Estimates for ideal, clean interfaces

Calculations on a film of orthorhombic Pd7Se4(010) on AlB2-type ThNi2(0001) with ML-estimated r2SCAN+rVV10 yield an ideal work of separation of 3.26 J m⁻².
Calculations on a film of tetragonal AgInSe2(103) on orthorhombic Li2PdO2(001) with ML-estimated r2SCAN+rVV10 yield an ideal work of separation of 0.45 J m⁻².
With ML-estimated r2SCAN+rVV10, we obtain for a film of cubic MgAg(111) on cubic Li2Te(111) (remark: this method failed a lab check: work of separation) an ideal work of separation of 0.99 J m⁻².
Calculations on a film of tetragonal FePd(101) on orthorhombic Y3Ge4(001) with ML-estimated r2SCAN+rVV10 yield an ideal work of separation of 2.55 J m⁻².
With ML-estimated r2SCAN+rVV10, we obtain for a film of hexagonal GaS(0001) on cubic Rb2TeCl6(111) an ideal work of separation of 0.22 J m⁻².
With ML-estimated r2SCAN+rVV10, we obtain for a film of rhombohedral RbYS2(0001) on rhombohedral RbTbSe2(11-20) an ideal work of separation of 0.28 J m⁻².
Calculations on a film of trigonal CaSb2O6(10-12) on cubic SrTe(100) with ML-estimated r2SCAN+rVV10 yield an ideal work of separation of 0.78 J m⁻².
Calculations on a film of cubic LaSe(100) on orthorhombic Sr2In2O5(100) with ML-estimated r2SCAN+rVV10 (remark: this method failed a lab check: work of separation) yield an ideal work of separation of 2.91 J m⁻².
With ML-estimated r2SCAN+rVV10, we obtain for a film of α-Ti3SiC2(0001) on orthorhombic Ru5Si3(010) an ideal work of separation of 5.16 J m⁻².
With ML-estimated r2SCAN+rVV10, we obtain for a film of cubic LuNiSb(110) on rhombohedral RbHoO2(0001) an ideal work of separation of 0.34 J m⁻².
Calculations on a film of trigonal MgBr2(0001) on rhombohedral NaScO2(10-14) with ML-estimated r2SCAN+rVV10 yield an ideal work of separation of 0.23 J m⁻².
Calculations on a film of C49 ZrSi2(010) on rhombohedral CdCN2(01-12) with ML-estimated r2SCAN+rVV10 (remark: this method failed a lab check: work of separation) yield an ideal work of separation of 1.63 J m⁻².
With ML-estimated r2SCAN+rVV10, we obtain for P6/mmm BaAg5(11-21) on Pmc21 AlGaN2(100) [wurtzite (11-20)] (remark: this method failed a lab check: work of separation) an ideal work of separation of 1.3 J m⁻².
Calculations on the Pb(001)–MoC(10−11) interface with ML-estimated r2SCAN+rVV10 (remark: this method has passed no lab check, and failed one on pairs that react) yield an ideal work of separation of 1.8 J m⁻².
Calculations on a film of rhombohedral B6As(01-12) on hexagonal MoTe2(0001) with ML-estimated r2SCAN+rVV10 yield an ideal work of separation of 0.49 J m⁻².
With ML-estimated r2SCAN+rVV10, we obtain for a film of tetragonal PdHg(110) on D0a TaNi3(100) an ideal work of separation of 3.21 J m⁻².
Calculations on Cmme Pb2OClF(010) on Pm-3m BaZrO3(100) with ML-estimated r2SCAN+rVV10 yield an ideal work of separation of 0.52 J m⁻².
With ML-estimated r2SCAN+rVV10, we obtain for I4/m Ti5Te4(100) on P63/mmc TlInS2(0001) (remark: this method failed a lab check: work of separation) an ideal work of separation of 0.5 J m⁻².
With ML-estimated r2SCAN+rVV10, we obtain for a film of hexagonal Mg(0001) on wurtz-stannite Cu2HgSiSe4(010) (remark: this method failed a lab check: work of separation) an ideal work of separation of 0.64 J m⁻².
With ML-estimated r2SCAN+rVV10, we obtain for a film of cubic Fe4N(111) on rhombohedral Bi(0001) an ideal work of separation of 1.91 J m⁻².
Calculations on a film of β-Mn-type Mo3Al2C(110) on cubic antiperovskite Ca3PN(110) with ML-estimated r2SCAN+rVV10 (remark: this method failed a lab check: work of separation) yield an ideal work of separation of 2.27 J m⁻².
With ML-estimated r2SCAN+rVV10, we obtain for a film of CsCl-type YbIn(110) on rhombohedral SnSb2Te4(0001) (remark: this method failed a lab check: work of separation) an ideal work of separation of 1.03 J m⁻².
With ML-estimated r2SCAN+rVV10, we obtain for Fm-3m Al(111) on I4/mcm Ta2Ni(101) an ideal work of separation of 4.37 J m⁻².
Calculations on a film of hexagonal LaGa2(10-12) on body-centered tetragonal In(001) with ML-estimated r2SCAN+rVV10 yield an ideal work of separation of 1.77 J m⁻².
Calculations on Pm-3m TmIn3(100) on Fm-3m MnS(100) with ML-estimated r2SCAN+rVV10 (remark: this method failed a lab check: work of separation) yield an ideal work of separation of 1.03 J m⁻².
Calculations on a film of tetragonal Zr5Te4(100) on antiperovskite Sr3BiN(110) with ML-estimated r2SCAN+rVV10 (remark: this method failed a lab check: work of separation) yield an ideal work of separation of 0.49 J m⁻².
Calculations on P4/mmm SrNb4O6(001) on R3m CsGeI3(11-20) with ML-estimated r2SCAN+rVV10 (remark: this method failed a lab check: work of separation) yield an ideal work of separation of 0.66 J m⁻².
With ML-estimated r2SCAN+rVV10, we obtain for a film of tetragonal Ta2B(001) on rock-salt LiH(100) (remark: this method failed a lab check: work of separation) an ideal work of separation of 1.55 J m⁻².
With ML-estimated r2SCAN+rVV10, we obtain for a film of tetragonal MnGa(001) on rhombohedral RbHoS2(0001) (remark: this method failed a lab check: work of separation) an ideal work of separation of 0.25 J m⁻².
With ML-estimated r2SCAN+rVV10, we obtain for a film of tetragonal MnIr(101) on hexagonal Nb2GaC(0001) an ideal work of separation of 5.02 J m⁻².
With ML-estimated r2SCAN+rVV10, we obtain for a film of β-Mo2N(001) on tetragonal TiSb2(110) an ideal work of separation of 2.33 J m⁻².
With ML-estimated r2SCAN+rVV10, we obtain for a film of tetragonal SnO(001) on cubic Rb2S(110) an ideal work of separation of 0.24 J m⁻².